compound & symmetry & case & method & remark & result \\
\hline
ordered Mg$_{0.5}$Cd$_{0.5}$Po & Pmn2$_1$ & - & ML-r2SCAN+rVV10 & - & ΔH$_f$ -0.51 eV per atom \\
Al$_6$Ga$_2$Sr$_3$ & P$\bar{6}$m2 & - & ML-DFT-r2SCAN & - & G 34.1 GPa \\
Na6Y3AlB2C3O6 & C2/m & - & ML-DFT-r2SCAN & - & static dielectric constant 14.3 \\
OSn$_{53}$ (110) surface & F$\bar{4}$3m & - & ML-DFT-r2SCAN & - & γ$_{surf}$ 0.58 J/m² \\
Se$_3$Zr & P2$_1$/m & N substitutional on Se (NSe) & ML-r2SCAN+rVV10 with HSE06 band edges & further charges may be stable & charge-state transition level (0/+) referenced to the VBM 0.01 eV \\
AlInNi$_2$O$_5$ & C2/m & - & ML-r2SCAN+U+rVV10 & - & hole effective mass 2.82 m₀ \\
Cr$_9$Fe$_2$Hf$_2$Sc$_2$ & R3m & - & ML-DFT-r2SCAN & - & estimated band gap 0.00 eV \\
Ru (0001)/single-layer α-In$_2$Se$_3$ (tetrahedral In down) junction & - & - & ML-r2SCAN+rVV10 & - & unrelaxed work of separation W$_{sep}$ 2.20 J/m² \\
AsO$_4$Sb & P2$_1$/m & Sn substitutional on Sb (SnSb) & ML-DFT-HSE06 & further charges may be stable & charge-state transition level (0/+) referenced to the VBM 1.46 eV \\
CaMnO$_3$ (001) (Pnma)/Ca$_2$GeO$_4$ (101) (Pnma) stack & - & - & ML-r2SCAN+rVV10 with HSE06 band edges & - & VBO (CaMnO$_3$ relative to Ca$_2$GeO$_4$) 0.04 eV \\
Sn$_{0.0625}$Ge$_{0.9375}$–Si heterointerface, (001) orientation, at the in-plane lattice constant of Zn$_{0.75}$Cd$_{0.25}$Se & - & - & ML-HSE06+SOC & this method failed a lab check & CBO (Si relative to Ge$_{0.9375}$Sn$_{0.0625}$) -0.49 eV \\
Pd$_9$TiV$_2$ & P4/mmm & Pd diffusing interstitially, path: the easiest & ML-r2SCAN on a learned potential's paths & - & diffusion barrier 0.28 eV \\
GaIn$_2$Y$_8$ & C2/m & - & ML-DFT-r2SCAN & - & Drude plasma frequency 1.73 eV \\
InSb$_{0.1875}$As$_{0.8125}$–Al$_{0.5625}$Ga$_{0.4375}$As$_{0.125}$Sb$_{0.875}$ heterointerface, (110) orientation, at the in-plane lattice constant of InP & - & - & ML-HSE06+SOC & this method failed a lab check & CBO (Al$_{0.5625}$Ga$_{0.4375}$As$_{0.125}$Sb$_{0.875}$ relative to InAs$_{0.8125}$Sb$_{0.1875}$) 0.86 eV \\
Pd alloyed with H (T = 650 K) & - & - & ML-DFT-r2SCAN & - & free energy of grain boundary segregation -0.12 eV \\
C$_8$H$_9$F$_8$Cl$_4$RhP & P4/nmm & - & ML-DFT-HSE06 & - & estimated band gap 2.47 eV \\
AuIn$_2$Pt$_2$ (111) surface & P4/mbm & - & ML-r2SCAN+rVV10 & - & γ$_{surf}$ 1.22 J/m² \\
Ag$_3$Cd$_2$Cl$_{12}$Ge$_2$Rb (111) surface & C2/c & from the bulk band edges & ML-DFT-HSE06 & - & ionization potential 6.77 eV \\
amorphous Zr66Te21La13 oxide & - & - & ML-r2SCAN+rVV10 & a learned potential made the glass & E$_{form}$ -3.12 eV per atom \\
MgP$_2$ & P4$_3$2$_1$2 & Ge substitutional on P (GeP) & ML-DD-RSH-CAM & further charges may be stable & charge-state transition level (-/0) referenced to the VBM 1.33 eV \\
C$_2$In$_3$PSc$_6$ & C2/m & - & ML-DFT-r2SCAN & - & Drude plasma frequency 3.20 eV \\
Li3Eu3Ti6S14 & P-3m1 & - & ML-DFT-PBEsol & - & resistivity ρ at 300 K 123 μΩ·cm \\
film of crystalline MoVC$_2$ on amorphous Al$_2$O$_3$ & - & - & ML-DFT-r2SCAN & a learned potential made the glass; this method failed a lab check & effective work function of the metal on the dielectric 4.34 eV \\
PtSn$_2$ (0001) surface & R$\bar{3}$m & - & ML-r2SCAN+D4 & - & work function Φ 4.25 eV \\